ML-r2SCANh gives Ba3O5Zr [P63/mmc] an electronic permittivity of 3.79. ML-r2SCAN+rVV10 gives K3Nd2CeS6 [C2/m] a mean electron mass of 0.94 m_e. an ML model of a learned potential gives amorphous Si0.39Sr0.39Ta0.22OxNy (N/(N+O) = 0.12) a density of 4.64 g/cm³. ML-r2SCAN+rVV10 with HSE06 band edges predicts that S on P's site in In4SbP3 [Amm2] (remark: further charges may be stable) has a transition level above valence band (+1/0) of 0.61 eV. ML-r²SCAN predicts that a crystalline MoTa/amorphous Al2O3 stack (remark: a learned potential made the glass) has a unrelaxed work of separation of 2.73 J/m². ML-r²SCAN gives Pm3Nb2N6 [I4/mmm] a shear modulus of 86 GPa. ML-r²SCAN gives a neutral vacancy on the Sc sublattice in Sc2SeSi [I41/amd] (μ_Sc at the Sc-rich limit) a defect formation energy of 4.30 eV. ML-r²SCAN gives MgPt6Sc [C2/m] an energy of formation of -0.80 eV/atom. ML-PBEsol with spin–orbit coupling predicts that Au3Ti [Pm-3m] has a phonon-limited resistivity at 300 K of 37.2 μΩ cm. ML-r2SCAN with HSE06's shift predicts that amorphous Ta2O5-MgO-Y2O3-B2O3 (36.1 mol% MgO, 12.3 mol% Y2O3 and 5.7 mol% B2O3, balance Ta2O5) (remark: a learned potential made the glass; this method failed a lab check) has a predicted Tauc gap of 4.90 eV. ML-r²SCAN gives Ru with Ba in solid solution (750 K) a free energy of segregation to grain boundaries of -1.90 eV. ML-r²SCAN gives GdMg6Sr5 [Immm] a plasma frequency of 2.97 eV.